Estimates, from a fitted model

Columns: ML-estimated fundamental gap [eV]; ML-estimated highest zone-centre phonon frequency [cm⁻¹]
Cd0.55Ba0.45Se: 2.27 195
Ca3LaTe2ClO10: 3.97 800
BiOCl0.28Br0.72: 2.81 508
BaGa2SiSe6: 2.82 447
Hf0.28Ti0.72Se2: 0.12 285
SrZrB2O6: 5.84 1286
LiGaGe1.2Sn0.8Se6: 2.25 374
CaLa2MgO5: 5.20 657
K3DyP2O8 (P-3m1): 7.28 1117
Cs2Ge2Cd3S8: 3.06 428
BaScK0.1Cu0.9Se3: 1.62 242
TiSbRh: 1.44 234
K2PtSe10: 1.51 263
Rb0.06Cs1.94Sn3Sb2S10: 2.29 383
BaCu1.75Ag0.25SnSe4: 1.55 253
V2Pb0.96Cu0.04O6: 2.33 969
Cu0.892Bi0.2752In5.2279S7.605: 1.45 347
TeCaHg0.4Bi0.6: 0.65 186
La0.25Y0.75LiS2: 3.29 344
Te0.84Se0.16: 0.53 167
Si0.99Hg0.01: 1.10 521
Yb2PdO3F2 (P31m): 3.12 646
BaCdVP1.9As0.1O9: 2.60 1181
K0.85Rb0.15IO3: 3.95 778
Zn0.02Cd1.98Mo3S8: 1.42 455
OsBr2O: 0.95 656
Cd0.75Mg0.25Se: 2.28 280
Ba0.6Ca1.4NdSbO6: 4.15 737
HgCr1.92S0.08O4: 2.20 745
AlTeBr7: 2.62 370
Al0.32Sc0.68N: 2.45 710
Ba0.5Ca0.5AlH5: 3.64 1662